triclinic N₄H₈Li₂O₈ in P-1, #2 by ML-r2SCAN+rVV10 => compression modulus 24.3 GPa
hexagonal YI₃ in P-6, #174 by ML-r2SCAN+rVV10 => compression modulus 12.5 GPa
rhombohedral HfH₂Se in R3m, #160 by ML-r2SCAN+rVV10 => compression modulus 124 GPa
cubic Pb₃NiRuAlO in F-43m, #216 by ML-r2SCAN meta-GGA => compression modulus 95 GPa
monoclinic C₆H₄N₄O₃Zn in P2₁/c, #14 by ML-r2SCAN+rVV10 => compression modulus 23.6 GPa
triclinic C₁₈H₃₂P₂N₂S₄ in P-1, #2 by ML-r2SCAN+rVV10 => compression modulus 10.5 GPa
cubic Sr₄La₂₁Eu₃In₈F₄ in Fm-3m, #225 by ML-r2SCAN+rVV10 => compression modulus 39.6 GPa
Na2Hf5N6 in R-3m by ML-DFT (PBEsol) => compression modulus 128 GPa
hexagonal ScRh₃Sn₂ in P6mm, #183 by ML-r2SCAN meta-GGA => compression modulus 151 GPa
tetragonal Sc₂Fe₄ZnTe in P4/mmm, #123 by ML-r2SCAN meta-GGA => compression modulus 96 GPa
cubic CrZnCoIr in F-43m, #216 by ML-r2SCAN meta-GGA => compression modulus 200 GPa
hexagonal GdPtP in P-6m2, #187 by ML-r2SCAN meta-GGA => compression modulus 136 GPa
cubic ScTiAl₆ in Fm-3m, #225 by ML-r2SCAN meta-GGA => compression modulus 102 GPa
orthorhombic TbPtGe₂ in Immm, #71 by ML-r2SCAN meta-GGA => compression modulus 123 GPa
rhombohedral MgSi₂B₆ in R3m, #160 by ML-DFT (PBEsol) => compression modulus 154 GPa
cubic RaGeF₆ in F-43m, #216 by ML-r2SCAN meta-GGA => compression modulus 36.6 GPa